Machine-learning estimates, not calculations

CsCl-type ThTe (110) on a cubic CoAl (110) substrate was studied in ML-estimated r2SCAN+rVV10, where its work of separation (WoS) equals 2.48 J/m². Within ML-estimated r2SCAN+rVV10, rhombohedral Ti$_5$Al$_2$C$_3$ (0001) on an orthorhombic YAlO$_3$ (001) substrate (remark: this method failed a lab check: work of separation) is found to have a work of separation (WoS) of 2.5 J/m². Within ML-estimated r2SCAN+rVV10, a Ca (111) coating on MoSi$_2$ (101) (remark: this method has passed no lab check, and failed one on pairs that react) is found to have an interfacial cleavage energy of 2.35 J/m². Within ML-estimated r2SCAN+rVV10, cubic ScAl$_3$ (100) on a hexagonal CdS (10$\bar{1}$0) substrate (remark: this method failed a lab check: work of separation) is found to have a work of separation (WoS) of 1.12 J/m². cubic MgPd (100) on an orthorhombic Cu$_2$GeTe$_3$ (010) substrate was studied in ML-estimated r2SCAN+rVV10, where its work of separation (WoS) equals 1.66 J/m². Within ML-estimated r2SCAN+rVV10, cubic MgAg (111) on an orthorhombic RuB$_2$ (110) substrate is found to have a work of separation (WoS) of 2.44 J/m². fcc Th (111) on a cubic GaN (110) substrate was studied in ML-estimated r2SCAN+rVV10 (remark: this method failed a lab check: work of separation), where its work of separation (WoS) equals 2.9 J/m². Within ML-estimated r2SCAN+rVV10, hexagonal TaB$_2$ (10$\bar{1}$2) on a cubic Ge (100) substrate (remark: this method failed a lab check: work of separation) is found to have a work of separation (WoS) of 2.65 J/m². Within ML-estimated r2SCAN+rVV10, monoclinic Hf$_2$Te (100) on a B$_{27}$-TiB (001) substrate is found to have a work of separation (WoS) of 2.4 J/m². Within ML-estimated r2SCAN+rVV10, orthorhombic Bi$_2$SiO$_5$ (100) on a trigonal SrSb$_2$O$_6$ (10$\bar{1}$2) substrate is found to have a work of separation (WoS) of 1.81 J/m². cubic Ir (100) on a monoclinic TiS$_3$ (10$\bar{1}$) substrate was studied in ML-estimated r2SCAN+rVV10 (remark: this method failed a lab check: work of separation), where its work of separation (WoS) equals 2.7 J/m². Within ML-estimated r2SCAN+rVV10, α-Pt$_2$Si (101) on a tetragonal SrO$_2$ (001) substrate (remark: this method failed a lab check: work of separation) is found to have a work of separation (WoS) of 0.74 J/m². Within ML-estimated r2SCAN+rVV10, P63mc GaN(10-10) on Pnma Li3PO4(100) is found to have a work of separation (WoS) of 0.83 J/m². F-43m NiMnSb(110) on F-43m CdSe(110) was studied in ML-estimated r2SCAN+rVV10 (remark: this method failed a lab check: work of separation), where its work of separation (WoS) equals 1.35 J/m². Within ML-estimated r2SCAN+rVV10, hexagonal TiB$_2$ (10$\bar{1}$2) on a MoSi2-type OsAl$_2$ (001) substrate (remark: this method failed a lab check: work of separation) is found to have a work of separation (WoS) of 3.8 J/m². P-6m2 ZrTe(10-10) on P42/mnm SnO2(100) was studied in ML-estimated r2SCAN+rVV10 (remark: this method failed a lab check: work of separation), where its work of separation (WoS) equals 0.33 J/m². pyrite-type CuS$_2$ (100) on a tetragonal BaTiO$_3$ (100) substrate was studied in ML-estimated r2SCAN+rVV10 (remark: this method failed a lab check: work of separation), where its work of separation (WoS) equals 0.71 J/m². Within ML-estimated r2SCAN+rVV10, a Cd (0001) coating on Ti-terminated Ti$_2$SC (0001) (remark: this method has passed no lab check, and failed one on pairs that react) is found to have an interfacial cleavage energy of 2.93 J/m². orthorhombic ZnGeN$_2$ (010) on an orthorhombic perovskite NaMgF$_3$ (010) substrate was studied in ML-estimated r2SCAN+rVV10, where its work of separation (WoS) equals 1.33 J/m². Pt(111) on ThO2(111) (fluorite structure) was studied in ML-estimated r2SCAN+rVV10 (remark: this method failed a lab check: a work of adhesion's change between two substrates), where its interfacial cleavage energy equals 1.26 J/m². Ta(110) on LaPO4(001) (monazite structure) was studied in ML-estimated r2SCAN+rVV10 (remark: this method failed a lab check: a work of adhesion's change between two substrates), where its interfacial cleavage energy equals 1.21 J/m². Within ML-estimated r2SCAN+rVV10, cubic RuAl (110) on a skutterudite IrAs$_3$ (100) substrate (remark: this method failed a lab check: work of separation) is found to have a work of separation (WoS) of 2.43 J/m². hexagonal Zr (10$\bar{1}$1) on a hexagonal ZnS (10$\bar{1}$0) substrate was studied in ML-estimated r2SCAN+rVV10 (remark: this method failed a lab check: work of separation), where its work of separation (WoS) equals 2.12 J/m². a Pt (001) coating on LiCl (110) was studied in ML-estimated r2SCAN+rVV10 (remark: this method failed a lab check: a work of adhesion's change between two substrates), where its interfacial cleavage energy equals 0.71 J/m². Within ML-estimated r2SCAN+rVV10, tetragonal Y$_2$BiO$_2$ (101) on a layered LiNbO$_2$ (0001) substrate (remark: this method failed a lab check: work of separation) is found to have a work of separation (WoS) of 1.39 J/m². Within ML-estimated r2SCAN+rVV10, tetragonal Hf$_2$Si (211) on an orthorhombic V$_2$MoO$_8$ (010) substrate (remark: this method failed a lab check: work of separation) is found to have a work of separation (WoS) of 3.9 J/m². Within ML-estimated r2SCAN+rVV10, Au(001) on Nb2C(0001) (anti-CdI2 structure) (remark: this method has passed no lab check, and failed one on pairs that react) is found to have an interfacial cleavage energy of 4.22 J/m². tetragonal MnIr (110) on a bcc Li (100) substrate was studied in ML-estimated r2SCAN+rVV10, where its work of separation (WoS) equals 2.6 J/m². monoclinic CuAl (11$\bar{2}$) on an orthorhombic RuSb$_2$ (010) substrate was studied in ML-estimated r2SCAN+rVV10 (remark: this method failed a lab check: work of separation), where its work of separation (WoS) equals 1.64 J/m². Within ML-estimated r2SCAN+rVV10, a V (110) coating on MoN-terminated MoN (11$\bar{2}$0) (remark: this method has passed no lab check, and failed one on pairs that react) is found to have an interfacial cleavage energy of 5.26 J/m². cubic LuPd (111) on a cubic HfW$_2$ (111) substrate was studied in ML-estimated r2SCAN+rVV10, where its work of separation (WoS) equals 3.97 J/m². I4/mmm In(110) on Pnma Ba3GeO(010) was studied in ML-estimated r2SCAN+rVV10 (remark: this method failed a lab check: work of separation), where its work of separation (WoS) equals 0.99 J/m².